These calculated values have been blurred a little, so none is exact.

Checked the approximate r2SCAN meta-GGA ΔE relative to the closest pair (lowest found, q = +4, d = 4.36 Å) for Cl on C's site next to N on C's site in 4H-SiC (P63mc) (remark: Cl_C–N_C(+4) may not be converged) and got about -0.33 eV.
The entry for diffusion of interstitial Au in rutile SnO$_{2}$ (P4$_{2}$/mnm, q=+3) records the approximate r2SCAN meta-GGA migration barrier along [0 0 1] as about 0.6 eV.
Next is B in a void of the film (site 2, with 1 Ti as neighbours) at a contact of amorphous Ti0.33(Si,Ge)0.67 on Si0.5Ge0.5, sample 4, where approximate HSE06 + spin-orbit coupling puts the ΔΦ$_{Bn}$ at about 0.0 eV.
System: Ag-vacancy-assisted migration of Ag-site Pd in Ag; functional: approximate r2SCAN meta-GGA; vacancy formation energy: about 0.9 eV.
